Estimates for ideal, clean interfaces

Task: estimate the ML-predicted r2SCAN+rVV10 result for La$_{2}$O$_{2}$Te(101) (I4/mmm)/YPO$_{4}$(100) (I4$_{1}$/amd).
Answer: ideal work of separation 0.63 J m-2

Task: estimate the ML-predicted r2SCAN+rVV10 result for Ni(110) (Fm-3m)/LaRh$_{2}$(100) (Fd-3m).
Answer: ideal work of separation 3.27 J m-2

Q: What does ML-predicted r2SCAN+rVV10 give for Cr(111) (Im-3m)/YH$_{2}$(110) (Fm-3m)?
A: The ideal work of separation is 2.22 J m-2.

Q: What does ML-predicted r2SCAN+rVV10 give for Fm-3m Li2Te(111) on P-3m1 MgI2(0001)?
A: The ideal work of separation is 0.15 J m-2.